Estimates for ideal, clean interfaces

## cubic CoGa(111) on a TiSi2(021) (Cmcm) substrate
ML-r²SCAN+rVV10 results
W_sep: 4.14 J m-2

## tetragonal TiAl(001) on an orthorhombic AuSn4(010) substrate
ML-r²SCAN+rVV10 results
W_sep: 3.52 J m-2

## cubic Au(110) on a tetragonal SrZnF4(101) substrate
ML-r²SCAN+rVV10 results
remark: this method failed a lab check: work of separation
W_sep: 0.62 J m-2

## cubic TaIr3(100) on a rhombohedral NaLuS2(10-14) substrate
ML-r²SCAN+rVV10 results
remark: this method failed a lab check: work of separation
W_sep: 2.11 J m-2

## orthorhombic TiGe2(111) on a trigonal Ti2O(0001) substrate
ML-r²SCAN+rVV10 results
W_sep: 3.7 J m-2

## Fm-3m Ir(111) on I4/mmm Mn3Ga(001)
ML-r²SCAN+rVV10 results
W_sep: 5.23 J m-2

## Al(001) on top of YAlO3(001) (orthorhombic perovskite structure)
ML-r²SCAN+rVV10 results
remark: this method failed a lab check: a work of adhesion's change between two substrates
W_sep: 1.45 J m-2

## I4/mmm Gd2BiO2(101) on Fm-3m Cu(110)
ML-r²SCAN+rVV10 results
W_sep: 1.53 J m-2

## K(110) on top of LiAlO2(100) (γ-LiAlO2 structure)
ML-r²SCAN+rVV10 results
remark: this method failed a lab check: a work of adhesion's change between two substrates
W_sep: 0.31 J m-2

## Fm-3m Rh(110) on F-43m GaAs(111)B
ML-r²SCAN+rVV10 results
remark: this method failed a lab check: work of separation
W_sep: 3.42 J m-2

## Ce(001) on top of SiO2(001) (α-cristobalite structure)
ML-r²SCAN+rVV10 results
remark: this method failed a lab check: a work of adhesion's change between two substrates
W_sep: 2.88 J m-2

## tetragonal YSi2(101) on a trigonal CaI2(0001) substrate
ML-r²SCAN+rVV10 results
remark: this method failed a lab check: work of separation
W_sep: 0.35 J m-2

## orthorhombic IrSi(011) on a hexagonal BaAgP(10-10) substrate
ML-r²SCAN+rVV10 results
remark: this method failed a lab check: work of separation
W_sep: 1.3 J m-2

## cubic Fe(110) on a rhombohedral KHoS2(10-14) substrate
ML-r²SCAN+rVV10 results
remark: this method failed a lab check: work of separation
W_sep: 1.52 J m-2

## P63/mmc AuSn(10-10) on I4/mmm Ba2ZnN2(110)
ML-r²SCAN+rVV10 results
remark: this method failed a lab check: work of separation
W_sep: 1.2 J m-2

## I4/m Ta4N5(001) on Pm-3m HoRh(100)
ML-r²SCAN+rVV10 results
W_sep: 3.41 J m-2